To the reader: each result here is what a machine-learned model estimates the named functional would give, not a calculation or measurement. Some random noise has been added.

Based on ML-estimated r²SCAN, the segregation energy for an extra nickel atom between lattice sites at the interface between Ni2Ge and Si(110) (remark: an idealized interface) is estimated at about -1.4 eV.
The ML-estimated r²SCAN functional places the interface segregation energy (referenced to the dopant inside the semiconductor, negative if the best interface site attracts it) for the arsenic-on-Ge substitution at an interface site in the Pt/Ge(111) stack (remark: an idealized interface) at -0.97 eV.
ML-estimated r²SCAN | interstitial copper at the junction of GdSi and SiGe(110) (remark: an idealized interface) | solute segregation energy (energy with the dopant at its preferred interface site less that with it in the semiconductor) | about -2.18 eV
Property: segregation energy (best interface site versus semiconductor bulk, negative values favour pile-up); system: the gold interstitial at the junction of a-Sc0.9Hf0.1O1.55 and Si(001) (remark: an idealized interface; a learned potential made the glass); ML-estimated r²SCAN value: about -1.46 eV.
Here the segregation energy (best interface site versus semiconductor bulk, negative values favour pile-up) for a substitutional nitrogen atom at the interface of Si(111) with an overlayer of Er5Si3 (Mn5Si3 type) (remark: an idealized interface) is given by ML-estimated r²SCAN as about -2.3 eV.
In ML-estimated r²SCAN, the minimum segregation energy (interface minus semiconductor interior, at the most favourable site) associated with the vanadium interstitial where Mo meets Si(110) (remark: an idealized interface) is about -2.8 eV.
Our ML-estimated r²SCAN estimate of the interfacial segregation energy (energy at the preferred interface site, taking the semiconductor interior as zero) for a single magnesium atom replacing Ge at the interface of Ca5Si3 (relaxed from COD 1525743) on Ge(111) (remark: an idealized interface) is about -1.0 eV.
If you need the segregation energy per dopant atom for a single boron interstitial placed at the V3Ge-on-Si(001) interface (remark: an idealized interface), ML-estimated r²SCAN gives -3.5 eV.
With the ML-estimated r²SCAN functional, the bulk-to-interface transfer energy (dopant energy at the best interface site minus that in the semiconductor) for BaGe on Si(111) with arsenic on a host lattice site at the interface (remark: an idealized interface) works out to -1.7 eV.
The ML-estimated r²SCAN data give the interface segregation energy (referenced to the dopant inside the semiconductor, negative if the best interface site attracts it) for an extra boron atom between lattice sites at the boundary between Ge(111) and a film of GdSi2 (remark: an idealized interface) as -3.1 eV.
The best-site segregation energy (interface minus semiconductor interior) for the Ru_i defect placed at the Pt2Sn3-on-Si(111) interface (remark: an idealized interface), according to ML-estimated r²SCAN, is -1.3 eV.
Our ML-estimated r²SCAN estimate of the dopant segregation energy (positive if the dopant prefers the semiconductor interior to every interface site) for an interstitial nickel atom at the interface of Ge(001) with an overlayer of GdSi2 (ThSi2 type) (remark: an idealized interface) is -2.4 eV.
For the Se_Si substitutional defect at the plane of contact between TiCu2Al and Si(110) (remark: an idealized interface), we find the ML-estimated r²SCAN dopant segregation energy (positive if the dopant prefers the semiconductor interior to every interface site) to be -2.4 eV.
ML-estimated r²SCAN predicts the segregation energy (final minus initial energy as the dopant leaves the semiconductor interior for the best interface site) for substitutional bismuth on the Si site at the SiGe(001) face beneath a layer of Pt3Si (remark: an idealized interface) to be -1.3 eV.
The table lists the ML-estimated r²SCAN segregation energy (best interface site versus semiconductor bulk, negative values favour pile-up) for an extra oxygen atom between lattice sites at the buried interface of LaSn3-covered Si(110) (remark: an idealized interface) as about -1.8 eV.
For the segregation energy (final minus initial energy as the dopant leaves the semiconductor interior for the best interface site) for an interface between RhSi (FeSi type) and Ge(110) containing a single niobium interstitial (remark: an idealized interface), the ML-estimated r²SCAN value is -3.15 eV.
For one boron atom in place of a host Si atom at the SiGe(110) face beneath a layer of Hf2Au (relaxed from COD 1510176) (remark: an idealized interface), the ML-estimated r²SCAN best-site segregation energy (interface minus semiconductor interior) is -1.5 eV.
